A fitted model's guesses for real and hypothetical materials (not first-principles results):

ML-r2SCAN+rVV10 with HSE06 band edges gives D0a Cu3Al(001) on top of orthorhombic V2MoO8(010) (remark: this method failed a lab check) an electron barrier of -0.15 eV.

ML-r2SCAN+rVV10 with HSE06 band edges gives fcc Ni(111) on top of scheelite-type CaWO4(001), coincidence cell 2 (remark: this method failed a lab check) an electron barrier of 1.15 eV.

ML-r2SCAN+rVV10 with HSE06 band edges predicts that face-centered cubic Au(110) on top of hexagonal perovskite Ba5Nb4O15(0001) (remark: this method failed a lab check) has an electron barrier of 0.96 eV.

ML-r2SCAN+rVV10 with HSE06 band edges gives face-centered cubic Al(100) on top of monoclinic MgWO4(010) (remark: this method failed a lab check) an electron barrier of 0.28 eV.

ML-r2SCAN+rVV10 with HSE06 band edges gives cubic TaN(100) on top of tetragonal Cu2HgGeS4(001) (remark: this method failed a lab check) an electron barrier of 0.33 eV.

ML-r2SCAN+rVV10 with HSE06 band edges gives pyrite-type PdSb2(100) on top of grossite CaAl4O7(100), coincidence cell 2 (remark: this method failed a lab check) an electron barrier of 3.00 eV.

ML-r2SCAN+rVV10 with HSE06 band edges predicts that body-centered cubic Ta(110) on top of cubic CdSe(110), coincidence cell 3 (remark: this method failed a lab check) has an electron barrier of -0.44 eV.

ML-r2SCAN+rVV10 with HSE06 band edges gives trigonal Ta2C(0001) on top of hexagonal AlN(11-20) (remark: this method failed a lab check) an electron barrier of 2.32 eV.

ML-r2SCAN+rVV10 with HSE06 band edges gives H-phase Ti2AlN(0001) on top of tetragonal SrWO4(001) (remark: this method failed a lab check) an electron barrier of 0.92 eV.

ML-r2SCAN+rVV10 with HSE06 band edges predicts that Fm-3m Au(110) on P4/mbm KAlF4(001) (remark: this method failed a lab check) has an electron barrier of 5.54 eV.

ML-r2SCAN+rVV10 with HSE06 band edges predicts that hexagonal Hf(10-11) on top of hexagonal LaBr3(10-11) (remark: this method failed a lab check) has an electron barrier of 0.91 eV.

ML-r2SCAN+rVV10 with HSE06 band edges gives tetragonal YSi2(001) on top of cubic RuS2(100) (remark: this method failed a lab check) an electron barrier of 0.16 eV.